Rough figures, taken from calculations and perturbed at random

approximate HSE06 predicts that a complex of chlorine substituting for carbon and substitutional nitrogen on the carbon sublattice in 4H-SiC has a ε(0/-1) − E_V of 3.17 eV.
approximate HSE06 predicts that the Na_Ca-O_F complex in fluorite CaF2 (remark: the host may rearrange around Na_Ca–O_F(+1)) has an energy of the +2/+1 transition below the conduction band bottom of 8.4 eV.
approximate HSE06 gives the nearest-neighbour pair of substitutional Mg on the Zr site and Ga substituting for Zr in monoclinic ZrO2 a binding energy (attraction positive) for Ga_Zr(-1) + Mg_Zr(-2) → Ga_Zr–Mg_Zr(-3) of -0.21 eV.
approximate r2SCAN meta-GGA gives migration of the vanadium interstitial in Si2N2O (Cmc21, #36) (orthorhombic, q = +2, unpaired electrons: 3) a migration energy (E_m) parallel to [0 0 1] of 0.7 eV.
approximate HSE06 predicts that substitutional N on the Si sublattice paired with a Zn atom occupying a Si site in c-Si has a binding energy at E_F = mid-gap of 2.18 eV.
approximate HSE06 gives Al in place of one B atom next to C on the B site in bulk hexagonal BN a binding energy for Al_B(0) + C_B(0) → Al_B–C_B(0) of 0.33 eV.
approximate HSE06 predicts that mobile interstitial Sn [0] in C (Fd-3m) (diamond-cubic, unpaired electrons: 2) (remark: If the spin changes on the way, to 0 unpaired electrons, the barrier in r2SCAN could be as low as 5.76 eV; If the spin changes on the way, to 0 unpaired electrons, the barrier in HSE06 could be as low as 5.79 eV; In r2SCAN, in the smaller cell, this record's own spin lies at only 5.92 eV at the highest saddle of the path with 0 unpaired electrons) has an energy barrier for diffusion (excluding formation) (in all three dimensions) of 7.26 eV.
approximate HSE06 predicts that a complex of a Si atom occupying an As site and a Li interstitial in zinc-blende GaAs (F-43m) has an association energy for Si_As(-1) + Li_i(+1) → Si_As–Li_i(0) of 0.35 eV.
approximate HSE06 predicts that Si substituting for Y beside N at an O site in bixbyite Y2O3 has a reaction energy gain for N_O(-1) + Si_Y(+1) → N_O–Si_Y(0) of 0.88 eV.
approximate r2SCAN gives interstitially diffusing Cu, q = +2 in LaAlO3 (rhombohedral, unpaired electrons: 1) a diffusion barrier (in all three dimensions) of 2.24 eV.
approximate HSE06 predicts that the Si_N-O_i pair in β-Si3N4 (remark: Si_N–O_i can rearrange into a lower defect) has a E_B (neutral) of 4.23 eV.
approximate HSE06 gives a Sn atom occupying a Ge site next to interstitial H in diamond-cubic Ge (Fd-3m) a binding energy (Fermi level at mid-gap) of -0.07 eV.
approximate HSE06 gives the N_Te-V_Te pair in cubic ZnTe (remark: N_Te–v_Te can rearrange into a lower defect; v_Te can rearrange into a lower defect) a binding energy (positive if they attract) (between neutral defects) of 0.85 eV.
approximate HSE06 predicts that the H_i defect paired with substitutional C on the O site at nearest-neighbour distance in monoclinic HfO2 has a position of the +3/+1 level above the VBM of 2.61 eV.
approximate HSE06 gives Hf on In's site next to interstitial O in InGaZnO4 (P2/m) (an ordered alloy) a binding energy (positive if they attract) (Hf_In(+1) + O_i(0) → Hf_In–O_i(+1)) of -0.13 eV.
approximate HSE06 gives one Be atom in place of a host Ga atom adjacent to interstitial H in zinc-blende GaSb (remark: the host may rearrange around H_i(-1)) a pair binding energy for a Fermi level at the conduction band's bottom of -0.24 eV.
approximate HSE06 predicts that the Zr_Al-H_i complex in α-Al2O3 has a +2/0 thermodynamic level (from VBM) of 4.11 eV.
approximate HSE06 predicts that Ga replacing a Si atom next to a K atom at an interstitial site in α-quartz SiO2 has a charge-neutral pair binding energy of 7.7 eV.
approximate HSE06 predicts that interstitial hydrogen beside nitrogen substituting for oxygen in bixbyite In2O3 has a binding energy with pair and constituents neutral of 2.37 eV.
approximate HSE06 gives C on O's site next to Zn on Ga's site in β-Ga2O3 a defect-pair binding energy for C_O(+4) + Zn_Ga(-1) → C_O–Zn_Ga(+3) of 2.35 eV.
approximate HSE06 predicts that In in interstitial configuration, q = +3 in GaN (P63mc) (wurtzite) (remark: In r2SCAN a form with the displaced host atom further from the guest, or the host further rearranged, lies up to 0.3 eV below the lowest compact form) has a rate-limiting migration barrier (within the (0 0 1) plane) of 1.16 eV.
approximate HSE06 gives substitutional B on the Ge sublattice next to a P_Ge substitution in zinc-blende SiGe (F-43m) (an ordered alloy) a binding energy in the neutral charge state of 1.6 eV.
approximate HSE06 gives one Si atom in place of a host Hf atom next to B substituting for Si in hafnon, HfSiO4 a binding energy (positive if they attract) (B_Si(-1) + Si_Hf(0) → B_Si–Si_Hf(-1)) of 1.37 eV.
approximate r2SCAN meta-GGA predicts that vanadium migration by the interstitial mechanism in BAs (F-43m) (zinc-blende, charge 0, unpaired electrons: 1) (remark: If the spin changes on the way, to 3 unpaired electrons, the barrier in r2SCAN could be as low as 2.75 eV; If the spin changes on the way, to 3 unpaired electrons, the barrier in HSE06 could be as low as 2.60 eV) has a three-dimensional migration energy of 3.43 eV.